Neural-network predictions for materials that may not exist:

crystal & symmetry & case & method & remark & result \\
\hline
CaSi$_2$ on top of BP (001) & - & - & ML-r²SCAN & - & interface energy 0.20 J m-2 \\
GaAs$_{1-x}$Sb$_x$ (x = 0.3125)/Al$_x$Ga$_{1-x}$As (x = 0.25) heterostructure, (001) orientation, at the in-plane lattice constant of GaAs & - & - & ML-HSE06+SOC & this method failed a lab check & hole barrier from GaAs$_{0.6875}$Sb$_{0.3125}$ into Al$_{0.25}$Ga$_{0.75}$As 0.63 eV \\
tetragonal La-Ru-In compound LaRuIn$_5$ & P4/mmm & - & ML-r²SCAN & - & estimated band gap E$_g$ 0.00 eV \\
CaCr2Se4 & P2/m & - & ML-r²SCAN & - & incompressibility 54 GPa \\
monoclinic thulium vanadate & C2/c & - & ML-r²SCAN & - & static dielectric constant 14.9 \\
orthorhombic FrCeCuTe$_3$ (francium cerium copper telluride) & Cmcm & - & ML-r2SCAN and r2SCAN+rVV10 & - & electronic part of the relative permittivity (ε$_{el}$) 8.6 \\
Sr2La4Te7Pt5 & Pmn21 & (112) surface & ML-r²SCAN & - & specific surface energy 0.65 J m-2 \\
interface between Sr (111) and LaB$_6$ (111) (calcium hexaboride type) & - & - & ML-r2SCAN+rVV10 & this method failed a lab check & W$_{sep}$ 1.31 J m-2 \\
hexagonal rubidium antimonide & P6$_3$/mmc & Te$_{Sb}$ & ML-HSE & further charges may be stable & (+/0) thermodynamic transition level above the valence band edge 0.62 eV \\
Ag2SrCeF8 & I-4 & - & ML-r²SCAN & - & hole effective mass 15.2 m₀ \\
a-Si$_{0.56}$Sc$_{0.36}$Al$_{0.08}$O$_{1.36}$N$_{0.28}$ & - & - & ML-r²SCAN & a learned potential made the glass & formation energy per atom -2.84 eV per atom \\
Ti$_{67}$Cu$_{33}$ amorphous alloy (at.%) & - & - & ML-r²SCAN & a learned potential made the glass; the modulus is about 15% above a fully relaxed glass's & Young's modulus 94 GPa \\
interface between Bi (0001) and Si$_2$N$_2$O (010) (sinoite type) & - & - & ML-r2SCAN+rVV10 with HSE06 band edges & - & n-type Schottky barrier height 4.05 eV \\
orthorhombic erbium cobaltite & - & - & ML-r2SCAN+U and HSE06 & - & static dielectric constant 14.0 \\
Fe$_{74}$Ta$_7$B$_{19}$ amorphous alloy (at.%) & - & - & ML-r²SCAN & a learned potential made the glass; the modulus is about 15% above a fully relaxed glass's & Young's modulus 173 GPa \\
orthorhombic Li$_2$MgSiS$_4$ & Pna2$_1$ & - & ML-r²SCAN & - & formation energy per atom -1.34 eV per atom \\